Values estimated by a neural network for materials that may not exist

ML-r²SCAN+rVV10 with HSE06 band edges predicts that fergusonite NdNbO₄(110) on top of cubic K₂PdCl₆(111) (remark: 4f levels left out) has a valence-band offset (NdNbO₄ minus K₂PdCl₆) of 0.9 eV.
ML-r²SCAN+rVV10 with HSE06 band edges predicts that fergusonite GdNbO₄(110) on top of cubic CuI(110) (remark: 4f levels left out) has a valence-band offset (GdNbO₄ minus CuI) of -2.3 eV.
ML-r²SCAN+rVV10 with HSE06 band edges predicts that tetragonal Cu₂WS₄(001) on top of rhombohedral CdCN₂(011̄2), coincidence cell 2 has a valence-band offset (Cu₂WS₄ minus CdCN₂) of -0.9 eV.
ML-r²SCAN+rVV10 with HSE06 band edges gives Ia-3 Lu2O3(110) on Ima2 Ca2Al2O5(010) a valence-band offset (Lu₂O₃ minus Ca₂Al₂O₅) of -0.1 eV.
ML-r²SCAN+rVV10 with HSE06 band edges gives C2/c MgGeO3(010) on F-43m CdTe(111)B, fit 2 a valence-band offset (MgGeO₃ minus CdTe) of -3.0 eV.
ML-r²SCAN+rVV10 with HSE06 band edges gives Fm-3m LiBr(100) on P63/mmc MoTe2(0001) a valence-band offset (LiBr minus MoTe₂) of -2.0 eV.
ML-r²SCAN+rVV10 with HSE06 band edges gives tetragonal Ba₂TiSi₂O₈(100) on top of rock-salt CdO(100) a valence-band offset (Ba₂TiSi₂O₈ minus CdO) of -1.8 eV.
ML-r²SCAN+rVV10 with HSE06 band edges gives monoclinic Sc₂Si₂O₇(010) on top of rhombohedral CaUO₄(112̄0) a valence-band offset (Sc₂Si₂O₇ minus CaUO₄) of -0.1 eV.
ML-r²SCAN+rVV10 with HSE06 band edges gives I-42d ZnGeP2(100) on R-3c AlF3(01-12) a valence-band offset (ZnGeP₂ minus AlF₃) of 6.6 eV.
ML-r²SCAN+rVV10 with HSE06 band edges predicts that I-4 ZnIn2Te4(100) on P63/mmc MoS2(0001), fit 2 has a valence-band offset (ZnIn₂Te₄ minus MoS₂) of -0.3 eV.
ML-r²SCAN+rVV10 with HSE06 band edges gives F-43m CdTe(100) on F-43m InP(100) a valence-band offset (CdTe minus InP) of 0.2 eV.
ML-r²SCAN+rVV10 with HSE06 band edges gives tetragonal LaOCl(001) on top of orthorhombic Cs₂P₃(001) a valence-band offset (LaOCl minus Cs₂P₃) of -4.9 eV.
ML-r²SCAN+rVV10 with HSE06 band edges predicts that Pm-3m Mg3NF3(100) on Fm-3m LiF(100) has a valence-band offset (Mg₃NF₃ minus LiF) of 4.0 eV.
ML-r²SCAN+rVV10 with HSE06 band edges predicts that cubic PbTe(110) on top of 1:2 ordered perovskite Ba₃MgNb₂O₉(112̄0) has a valence-band offset (PbTe minus Ba₃MgNb₂O₉) of 2.8 eV.
ML-r²SCAN+rVV10 with HSE06 band edges gives rhombohedral Fe₂O₃(101̄1) on top of tetragonal InGaSb₂(100) [zincblende (110)] a valence-band offset (Fe₂O₃ minus InGaSb₂) of -2.3 eV.
ML-r²SCAN+rVV10 with HSE06 band edges gives cubic KBr(100) on top of orthorhombic ScAlO₃(001) a valence-band offset (KBr minus ScAlO₃) of -0.3 eV.
ML-r²SCAN+rVV10 with HSE06 band edges gives Ruddlesden-Popper Ca₃Ti₂O₇(100) on top of orthorhombic Zn₂SnO₄(001) [spinel (100)] a valence-band offset (Ca₃Ti₂O₇ minus Zn₂SnO₄) of -0.3 eV.
ML-r²SCAN+rVV10 with HSE06 band edges gives orthorhombic Ba₂ZnAs₂(110) on top of trigonal CaMg₂Bi₂(011̄1), coincidence cell 2 a valence-band offset (Ba₂ZnAs₂ minus CaMg₂Bi₂) of -0.4 eV.
ML-r²SCAN+rVV10 with HSE06 band edges gives cubic KBr(100) on top of tetragonal CuGaS₂(101) a valence-band offset (KBr minus CuGaS₂) of -1.9 eV.
ML-r²SCAN+rVV10 with HSE06 band edges gives 4H SiC(101̄0) on top of orthorhombic AgCu₂PS₄(110) a valence-band offset (SiC minus AgCu₂PS₄) of -0.6 eV.
ML-r²SCAN+rVV10 with HSE06 band edges gives trigonal PtS₂(0001) on top of rhombohedral RhF₃(011̄2) a valence-band offset (PtS₂ minus RhF₃) of 1.5 eV.
ML-r²SCAN+rVV10 with HSE06 band edges predicts that β-YSF(0001) on top of monoclinic Ag₂ZnSiO₄(010) has a valence-band offset (YSF minus Ag₂ZnSiO₄) of 0.5 eV.
ML-r²SCAN+rVV10 with HSE06 band edges gives β-Zr₂N₂S(0001) on top of tetragonal InPS₄(100) a valence-band offset (Zr₂N₂S minus InPS₄) of 1.1 eV.
ML-r²SCAN+rVV10 with HSE06 band edges predicts that trigonal Ho₂O₂Se(0001) on top of zinc-blende BeTe(110) (remark: 4f levels left out) has a valence-band offset (Ho₂O₂Se minus BeTe) of -0.8 eV.
ML-r²SCAN+rVV10 with HSE06 band edges gives Pmn21 Ag3PSe4(010) on Cmce FeSi2(010) a valence-band offset (Ag₃PSe₄ minus FeSi₂) of -0.1 eV.
ML-r²SCAN+rVV10 with HSE06 band edges predicts that P21/c Ba2Bi2O5(100) on I-42m Ag2MgSiTe4(110) has a valence-band offset (Ba₂Bi₂O₅ minus Ag₂MgSiTe₄) of -1.2 eV.
ML-r²SCAN+rVV10 with HSE06 band edges predicts that orthorhombic CsCuO(010) on top of monoclinic BiVO₄(110) has a valence-band offset (CsCuO minus BiVO₄) of 2.0 eV.
ML-r²SCAN+rVV10 with HSE06 band edges predicts that Fm-3m Xe(110) on P63/mmc SrIn2P2(0001) has a valence-band offset (Xe minus SrIn₂P₂) of -3.8 eV.
ML-r²SCAN+rVV10 with HSE06 band edges predicts that cubic Cu₃TaSe₄(100) on top of cubic GaAs(100), coincidence cell 2 has a valence-band offset (Cu₃TaSe₄ minus GaAs) of -1.4 eV.
ML-r²SCAN+rVV10 with HSE06 band edges gives P4/nmm LaOCl(001) on F-43m AlSb(100), fit 2 a valence-band offset (LaOCl minus AlSb) of -3.5 eV.
ML-r²SCAN+rVV10 with HSE06 band edges predicts that cubic Rb₂Se(110) on top of Ag₃NbSe₄(110) (P4̄3m), coincidence cell 2 has a valence-band offset (Rb₂Se minus Ag₃NbSe₄) of 0.1 eV.
ML-r²SCAN+rVV10 with HSE06 band edges predicts that rhombohedral LiCoO₂(0001) on top of cubic HfO₂(111) has a valence-band offset (LiCoO₂ minus HfO₂) of 3.3 eV.